Learned estimates of DFT results for known or invented materials

At the ML-r2SCAN+rVV10 with HSE06 band edges level, Pm-3m LaAlO3(110) on I4mm Pb2ZrTiO6(100) [perovskite (110)] shows a valence-band offset (LaAlO₃ minus Pb₂ZrTiO₆) of -0.73 eV.
At the ML-r2SCAN+rVV10 with HSE06 band edges level, Ge₂Sb₂Te₅(0001) (P3̄m1) covered by La₂O₃(0001) (P3̄m1) shows a valence-band offset (La₂O₃ minus Ge₂Sb₂Te₅) of -1.75 eV.
According to ML-r2SCAN+rVV10 with HSE06 band edges, Cu₃TaTe₄(110) (P4̄3m) covered by ThO₂(111) (Fm3̄m) has a valence-band offset (ThO₂ minus Cu₃TaTe₄) of -2.69 eV.
At the ML-r2SCAN+rVV10 with HSE06 band edges level, B₆O(101̄1) (R3̄m) covered by SrS(100) (Fm3̄m) shows a valence-band offset (SrS minus B₆O) of -1.17 eV.
According to ML-r2SCAN+rVV10 with HSE06 band edges, I4/mmm Ba2ZrS4(001) on Ia-3 Lu2O3(110) has a valence-band offset (Ba₂ZrS₄ minus Lu₂O₃) of 1.39 eV.
At the ML-r2SCAN+rVV10 with HSE06 band edges level, P-3m1 Nd2O2S(0001) on P-3m1 Ag2BaS2(10-11) (remark: 4f levels left out) shows a valence-band offset (Nd₂O₂S minus Ag₂BaS₂) of -0.65 eV.
At the ML-r2SCAN+rVV10 with HSE06 band edges level, Si(110) (Fd3̄m) covered by InNbO₄(110) (P2/c), coincidence cell 2 shows a valence-band offset (InNbO₄ minus Si) of -3.51 eV.
According to ML-r2SCAN+rVV10 with HSE06 band edges, Ta₃N₅(110) (Cmcm) covered by GaF₃(011̄2) (R3̄c) has a valence-band offset (GaF₃ minus Ta₃N₅) of -4.82 eV.
At the ML-r2SCAN+rVV10 with HSE06 band edges level, AgInO₂(011̄2) (R3̄m) covered by GaN(0001)B (P6₃mc) shows a valence-band offset (GaN minus AgInO₂) of -0.20 eV.
According to ML-r2SCAN+rVV10 with HSE06 band edges, Fm-3m PbF2(110) on P2/c MgWO4(010) has a valence-band offset (PbF₂ minus MgWO₄) of 0.07 eV.
At the ML-r2SCAN+rVV10 with HSE06 band edges level, Sr₂NI(0001) (R3̄m) covered by GaN(112̄0) (P6₃mc) shows a valence-band offset (GaN minus Sr₂NI) of 0.19 eV.
At the ML-r2SCAN+rVV10 with HSE06 band edges level, P63/mmc Zr2N2S(0001) on P63/mmc GaS(0001) shows a valence-band offset (Zr₂N₂S minus GaS) of 0.50 eV.
According to ML-r2SCAN+rVV10 with HSE06 band edges, 4H SiC(112̄0) covered by HoN(100) (Fm3̄m) (remark: 4f levels left out) has a valence-band offset (HoN minus SiC) of 0.03 eV.
At the ML-r2SCAN+rVV10 with HSE06 band edges level, Bi₂MgO₆(110) (P4₂/mnm) covered by Zn₂SnO₄(100) (Imma) [spinel (110)] shows a valence-band offset (Zn₂SnO₄ minus Bi₂MgO₆) of 0.52 eV.
At the ML-r2SCAN+rVV10 with HSE06 band edges level, ZrSiO₄(100) (I4₁/amd) covered by LaYO₃(110) (Pnma) shows a valence-band offset (LaYO₃ minus ZrSiO₄) of 1.20 eV.
According to ML-r2SCAN+rVV10 with HSE06 band edges, Pnna BiNbO4(010) on Imm2 SrSi6N8(110) has a valence-band offset (BiNbO₄ minus SrSi₆N₈) of -1.25 eV.
At the ML-r2SCAN+rVV10 with HSE06 band edges level, Ca₂Nb₂O₇(110) (Fd3̄m) covered by La₂O₂Te(103) (I4/mmm) shows a valence-band offset (La₂O₂Te minus Ca₂Nb₂O₇) of 1.88 eV.
According to ML-r2SCAN+rVV10 with HSE06 band edges, Pm-3m Mg3NF3(100) on Fdd2 Mg2O3(010) has a valence-band offset (Mg₃NF₃ minus Mg₂O₃) of 0.73 eV.
According to ML-r2SCAN+rVV10 with HSE06 band edges, AlP(111)A (F4̄3m) covered by BN(0001) (P6₃/mmc), coincidence cell 2 has a valence-band offset (BN minus AlP) of -1.98 eV.
At the ML-r2SCAN+rVV10 with HSE06 band edges level, MgSe(100) (Fm3̄m) covered by TlF(100) (Pbcm) shows a valence-band offset (TlF minus MgSe) of -1.22 eV.
According to ML-r2SCAN+rVV10 with HSE06 band edges, I4/mmm Bi2O2Se(112) on Cmcm InPO4(010) has a valence-band offset (Bi₂O₂Se minus InPO₄) of 2.69 eV.
According to ML-r2SCAN+rVV10 with HSE06 band edges, TiO₂(101) (I4₁/amd) covered by RuAl₂(101) (Fddd) has a valence-band offset (RuAl₂ minus TiO₂) of 3.56 eV.
According to ML-r2SCAN+rVV10 with HSE06 band edges, I-43d Bi4Si3O12(100) on R3m GeTe(11-20) has a valence-band offset (Bi₄Si₃O₁₂ minus GeTe) of -3.11 eV.
According to ML-r2SCAN+rVV10 with HSE06 band edges, P-4m2 InGaSb2(100) [zincblende (110)] on Cc BiScO3(010) has a valence-band offset (InGaSb₂ minus BiScO₃) of 2.77 eV.